These calculated values have been blurred a little, so none is exact

Compound  Symmetry  Case  Functional  Remark  Result
silicon  -  As on Si's site next to interstitial Cl  approximate HSE06  -  binding energy (attraction positive) for As_Si(+1) + Cl_i(0) + e⁻ → As_Si–Cl_i(0) 1.26 eV
wurtzite AlN  P63mc  N_i interstitial beside B on the Al site  approximate HSE06  -  defect-pair binding energy for B_Al(0) + N_i(-1) → B_Al–N_i(-1) 2.25 eV
h-BN  -  nearest-neighbour configuration of the Si-on-B substitution and a single Si atom replacing B  approximate HSE06  -  binding energy of the neutral pair 0.8 eV
α-Al2O3  -  Zr on the Al site next to Zr on the Al site  approximate HSE06  -  fixed-charge binding energy (q = -1) 2.34 eV
diamond  -  1NN complex of the As-on-C substitution with As occupying one C site  approximate HSE06  As_C–As_C(-1) has rearranged away from the named sites; the host may rearrange around As_C–As_C(-1); As_C–As_C(-1) may not be converged  binding energy of the complex formed via As_C(0) + As_C(0) + e⁻ → As_C–As_C(-1) 2.36 eV
hafnon (HfSiO4)  -  substitutional silicon on the hafnium sublattice beside a nitrogen atom occupying an oxygen site  approximate HSE06  -  charge-neutral pair binding energy 0.95 eV
Hf0.5Zr0.5O2 in hafnia's polar orthorhombic form, with Hf and Zr in alternate (001) planes  -  vacant Hf site directly beside the H interstitial  approximate HSE06  the host may rearrange around v_Hf–H_i(0); v_Hf(0) can rearrange into a lower defect; the host may rearrange around v_Hf(0); v_Hf can rearrange into a lower defect  binding energy, neutral complex from neutral partners 5.71 eV
alpha-GaN  -  Sc on Ga's site next to interstitial Be  approximate HSE06  -  reaction energy gain for Sc_Ga(0) + Be_i(+2) → Sc_Ga–Be_i(+2) 0.29 eV
β-Ga2O3  -  1NN complex of interstitial H with Zn on the Ga sublattice  approximate HSE06  -  pair binding energy for a Fermi level at the conduction band's bottom 0.82 eV
4H-SiC  -  C_Si-O_i complex  approximate HSE06  C_Si–O_i can rearrange into a lower defect  binding energy of the neutral pair 0.96 eV
2H-MoS2  P63/mmc  complex of substitutional O on the S sublattice and P in place of one S atom  approximate HSE06  -  binding energy (positive if they attract) (between neutral defects) 0.55 eV
monoclinic ZrO2  P21/c  Sr in place of one Zr atom beside Al in place of one Zr atom  approximate HSE06  -  binding energy at E_F = the conduction band's bottom -0.11 eV